Properties predicted by machine learning for possibly hypothetical materials

## O7 Si2 Sn2 (No. 2)
ML-r²SCAN + SOC results
linear spin-splitting coefficient of the conduction band: 0.0000 eV Å